Surrogate-model predictions

* titanium(IV) oxide (I4_1/amd, No. 141), V_{O}-mediated F_{O} diffusion, anatase, triply positive: ML-DFT (r2SCAN) migration barrier 1.25 eV
* alpha-aluminum(III) oxide (R-3c, No. 167), pair made of a lithium substitutional on aluminum and a silicon substitutional on aluminum (LiAl–SiAl): estimated hybrid DFT (HSE06) (remark: shallow levels aren't counted) (2+/+) double donor level below the conduction band 7.7 eV
* carbon (Fd-3m, No. 227), V_{C}-mediated Co_{C} diffusion, diamond-cubic, singly negative: ML-estimated DFT (r2SCAN) migration barrier 7.3 eV
* diamond cubic elemental silicon (Fd-3m, No. 227), pair made of an oxygen substitutional and an antimony substitutional (OSi–SbSi): ML-predicted hybrid DFT (HSE06) complex binding energy (Fermi level at the conduction band minimum, positive = bound) 1.58 eV
* α-quartz SiO2 (P3221), C on Si's site next to interstitial N: surrogate hybrid DFT (HSE06) complex binding energy (C_{Si}× + N_{i}× ⇌ (C_{Si}–N_{i})×, positive = bound) 1.27 eV
* zinc-blende carborundum, pair made of a germanium substitutional on silicon and a sulfur substitutional on carbon (GeSi–SC): ML-estimated hybrid DFT (HSE06) complex binding energy (Ge_{Si}× + S_{C}•• ⇌ (Ge_{Si}–S_{C})••, positive = bound) -0.09 eV
* tetragonal rutile tin(IV) oxide, pair made of a sodium substitutional on tin and a zinc substitutional on tin (NaSn–ZnSn): ML-hybrid DFT (HSE06) complex binding energy (Na_{Sn}′ + Zn_{Sn}′′ ⇌ (Na_{Sn}–Zn_{Sn})′′′, positive = bound) 0.28 eV
* ordered Hf0.5Zr0.5O2 (Pc, No. 7), pair made of interstitial lithium and a native oxygen interstitial (Li_{i}–O_{i}), chemically ordered alloy: ML-predicted hybrid DFT (HSE06) complex binding energy (Li_{i}• + O_{i}′′ ⇌ (Li_{i}–O_{i})′, positive = bound) 0.71 eV
* BN (F-43m), As on B's site next to Mn on B's site: ML-hybrid DFT (HSE06) (remark: shallow levels aren't counted) (+/0) donor level below the conduction band 1.74 eV
* α-quartz germanium(IV) oxide, pair made of a nickel substitutional on germanium and a tantalum substitutional on germanium (NiGe–TaGe): ML-estimated hybrid DFT (HSE06) complex binding energy (neutral pair from neutral constituents, positive = bound) 3.49 eV
* molybdenite (moly disulfide) (P6_3/mmc, No. 194), pair made of a strontium substitutional on molybdenum and a zinc substitutional on molybdenum (SrMo–ZnMo): surrogate hybrid DFT (HSE06) complex binding energy (Sr_{Mo}× + Zn_{Mo}× ⇌ (Sr_{Mo}–Zn_{Mo})×, positive = bound) 1.5 eV
* zirconium(IV) silicate (I4_1/amd, No. 141), pair made of a copper substitutional on silicon and an oxygen monovacancy (CuSi–VO): ML-predicted hybrid DFT (HSE06) complex binding energy (Cu_{Si}× + V_{O}•• ⇌ (Cu_{Si}–V_{O})••, positive = bound) 1.71 eV
* zinc telluride (F-43m, No. 216), vanadium diffusing interstitially, zinc-blende, singly positive: surrogate hybrid DFT (HSE06) migration barrier 0.93 eV
* zinc monoselenide (F-43m, No. 216), V_{Zn}-mediated Ba_{Zn} diffusion, zinc-blende, doubly negative: surrogate hybrid DFT (HSE06) migration barrier 1.87 eV
* zinc-blende indium monophosphide (F-43m, No. 216), pair made of a beryllium substitutional on indium and a native phosphorus interstitial (Be_{In}–P_{i}): surrogate hybrid DFT (HSE06) complex binding energy (Be_{In}′ + P_{i}• ⇌ (Be_{In}–P_{i})×, positive = bound) 1.12 eV
* A-lanthanum sesquioxide, pair made of interstitial carbon and interstitial lithium (C_{i}–Li_{i}): ML-predicted hybrid DFT (HSE06) complex binding energy (C_{i}× + Li_{i}• ⇌ (C_{i}–Li_{i})•, positive = bound) 0.3 eV
* wurtzite aluminium nitride, pair made of interstitial cobalt and interstitial hydrogen (Co_{i}–H_{i}): ML-hybrid DFT (HSE06) complex binding energy (Co_{i}× + H_{i}′ ⇌ (Co_{i}–H_{i})′, positive = bound) 0.46 eV
* zinc-blende cadmium(II) telluride, pair made of a calcium substitutional on cadmium and a nitrogen substitutional on tellurium (CaCd–NTe): surrogate hybrid DFT (HSE06) complex binding energy (Ca_{Cd}× + N_{Te}′ ⇌ (Ca_{Cd}–N_{Te})′, positive = bound) 0.48 eV
* α-beryllium monoxide, pair made of a lithium substitutional on beryllium and a native oxygen interstitial (Li_{Be}–O_{i}): ML-hybrid DFT (HSE06) (remark: shallow levels aren't counted) (0/-) acceptor level above the valence band 2.15 eV
* 2H-tungsten(IV) sulfide, pair made of a scandium substitutional on tungsten and a scandium substitutional on tungsten (ScW–ScW): ML-predicted hybrid DFT (HSE06) complex binding energy (Sc_{W}′′ + Sc_{W}′′ ⇌ (Sc_{W}–Sc_{W})′′′′, positive = bound) -1.73 eV
* ZnS (F-43m), N migration by the interstitial mechanism, zinc-blende, charge 0: ML-estimated DFT (r2SCAN) migration barrier 1.52 eV
* cuprite (red copper oxide), pair made of a carbon substitutional on oxygen and a germanium substitutional on copper (CO–GeCu): ML-predicted hybrid DFT (HSE06) complex binding energy (neutral pair from neutral constituents, positive = bound) 2.15 eV
* ferroelectric orthorhombic hafnium(IV) oxide, pair made of a tellurium substitutional on oxygen and interstitial potassium (Te_{O}–K_{i}): ML-estimated hybrid DFT (HSE06) (remark: shallow levels aren't counted) (5+/3+) transition level above the valence band 1.04 eV
* MgO (Fm-3m), Y on Mg's site next to interstitial Mn: ML-hybrid DFT (HSE06) complex binding energy (Y_{Mg}• + Mn_{i}••• ⇌ (Y_{Mg}–Mn_{i})••••, positive = bound) -1.4 eV